Estimates, from a fitted model

# ML-estimated bandgap [eV]; ML-estimated ΔH_f [eV/atom]; ML-estimated static relative permittivity; ML-estimated bulk modulus [GPa]; ML-estimated mean atomic volume [Å³]
Se0.8S0.2 (P3121): 1.94 0.00 10.3 15 26.3
ErSb2ClN4: 2.08 -0.43 17.0 63 17.00
K1.88ORb0.12: 2.81 -1.29 9.0 32 22.2
cadmium cobalt oxide Cd0.99Co0.01O: 2.45 -1.33 18.4 150 12.94
Cs2AgBi0.4Sb0.6Br6: 2.14 -1.23 13.5 23 36.0
O8SbTi3: 3.00 -2.84 48.9 200 10.82
SnB3 (Cmcm): 1.53 0.07 14.6 130 11.95
Ca0.2Mg0.8Bi2O6: 1.95 -1.41 14.9 140 12.86
Al0.6Rh1.4O3: 2.25 -1.67 10.6 230 10.13
Eu2InSbSe5: 1.45 -1.28 25.9 44 27.4
KGd(TeO4)2: 3.20 -1.92 11.1 76 14.45
Os3Ge15O14: 1.92 -1.19 15.2 90 15.05
CsBiP2Se6: 1.62 -0.47 16.6 20 29.1
H6C5O4F5 (P-1): 6.33 -0.93 3.44 10 10.02
MgGeAs2: 1.49 -0.34 12.2 63 24.3
K2Ca2Ti2S3O16: 3.40 -2.48 11.7 50 13.92
Ge0.94Ti0.02Bi0.01Tl0.04Te: 0.65 -0.19 96 36 27.7
CCeN2: 2.65 -1.09 13.6 100 14.63
Cu13Hg3Ge2S18: 1.02 -0.29 13.0 78 18.87
cesium tantalum oxide CsTa3O8: 3.98 -3.00 39.3 100 15.16
sodium cerium phosphide Na2CeP2: 0.98 -1.01 16.7 43 24.0
KSiTaS5: 1.98 -1.13 20.9 26 23.9
potassium thallium silver selenide K0.3Tl0.7Ag3Se2: 0.81 -0.28 20.6 42 23.5
Si0.87Sn0.13 (Fd-3m): 0.85 0.00 12.8 90 21.5